Estimates from a network trained on simulations (not calculations)

Task: estimate the ML-r²SCAN result for a neutral nitrogen-site vacancy (VN) in rhombohedral Ca₂BN₂Br in R3̄m (N-rich).
Answer: formation enthalpy 4.42 eV

Q: What does ML-r²SCAN give for a neutral oxygen-site vacancy (VO) in tetragonal Ca₄Cu₂O in I4₁/amd (O-rich)?
A: The formation enthalpy is 6.62 eV.

Task: estimate the ML-r2SCAN+U result for a neutral manganese-site vacancy (VMn) in triclinic Cs₂MnSn₃O₈ in P1̄ (Mn-rich).
Answer: formation enthalpy 4.28 eV

Q: What does ML-r2SCAN+rVV10 give for a neutral selenium-site vacancy (VSe) in orthorhombic LaFeSe₃ in Amm2 (Se-rich)?
A: The formation enthalpy is 1.63 eV.

Q: What does ML-r²SCAN give for a neutral Rh vacancy in Ta2Fe3Rh in P63/mmc (Rh-rich)?
A: The formation enthalpy is 2.91 eV.

Q: What does ML-r²SCAN give for a neutral Am vacancy in Eu4AmO(BO3)3 in Cm (Am-rich)?
A: The formation enthalpy is 3.27 eV.

Q: What does ML-r²SCAN give for a neutral I vacancy in AcIO5 in C2/c (I-rich)?
A: The formation enthalpy is 6.67 eV.

Task: estimate the ML-r²SCAN result for a neutral hafnium-site vacancy (VHf) in tetragonal Hf₅RhBi₂ in I4/mcm (Hf-rich).
Answer: formation enthalpy 0.96 eV

Task: estimate the ML-r²SCAN result for a neutral bismuth-site vacancy (VBi) in tetragonal CuBi₂As in P4/mmm (Bi-rich).
Answer: formation enthalpy 0.16 eV

Task: estimate the ML-r²SCAN result for a neutral barium-site vacancy (VBa) in monoclinic Ba₃Ca₂Si₂N₆ in C2/c (Ba-rich).
Answer: formation enthalpy 4.38 eV

Q: What does ML-r²SCAN give for a neutral nitrogen-site vacancy (VN) in orthorhombic Na₄Hf₂ScGaN₆ in Pmm2 (N-rich)?
A: The formation enthalpy is 2.97 eV.

Q: What does ML-r²SCAN give for a neutral selenium-site vacancy (VSe) in orthorhombic Si₂IrSeO₉ in P2₁2₁2₁ (Se-rich)?
A: The formation enthalpy is 5.35 eV.

Q: What does ML-r²SCAN give for a neutral carbon-site vacancy (VC) in rhombohedral SrBa₄C₅ in R3̄m (C-rich)?
A: The formation enthalpy is 1.17 eV.

Task: estimate the ML-r²SCAN result for a neutral Hg vacancy in Pd4AuHg3 in P4/mmm (Hg-rich).
Answer: formation enthalpy 1.34 eV

Task: estimate the ML-r²SCAN result for a neutral Au vacancy in AuCd3InS5 in C2 (Au-rich).
Answer: formation enthalpy 0.82 eV

Q: What does ML-r²SCAN give for a neutral antimony-site vacancy (VSb) in tetragonal Ga₂SbP in P4̄m2 (Sb-rich)?
A: The formation enthalpy is 2.59 eV.

Q: What does ML-r2SCAN+rVV10 give for a neutral S vacancy in Cu2HgSnO3S in Cm (S-rich)?
A: The formation enthalpy is 1.57 eV.

Q: What does ML-r2SCAN+rVV10 give for a neutral magnesium-site vacancy (VMg) in orthorhombic Mg₂Se₃ in Pnma (Mg-rich)?
A: The formation enthalpy is 4.32 eV.

Q: What does ML-r2SCAN+rVV10 give for a neutral sulfur-site vacancy (VS) in monoclinic K₃Dy₂YS₆ in C2/m (S-rich)?
A: The formation enthalpy is 5.30 eV.

Task: estimate the ML-r²SCAN result for a neutral gallium-site vacancy (VGa) in monoclinic In₃GaN₄ in Cm (Ga-rich).
Answer: formation enthalpy 5.89 eV

Task: estimate the ML-r2SCAN+rVV10 result for a neutral hafnium-site vacancy (VHf) in trigonal Ni₃Hf₇S₁₄ in P3̄ (Hf-rich).
Answer: formation enthalpy 4.10 eV

Task: estimate the ML-r2SCAN+U result for a neutral oxygen-site vacancy (VO) in orthorhombic Mg₂CaLa₂Rb₂Ti₃O₁₅ in Pma2 (O-rich).
Answer: formation enthalpy -0.12 eV

Task: estimate the ML-r²SCAN result for a neutral zinc-site vacancy (VZn) in orthorhombic Pd₈Zn₅B₄ in Cmmm (Zn-rich).
Answer: formation enthalpy 1.10 eV

Q: What does ML-r2SCAN+rVV10 give for a neutral palladium-site vacancy (VPd) in tetragonal LaPdSb₂ in P4/nmm (Pd-rich)?
A: The formation enthalpy is 0.92 eV.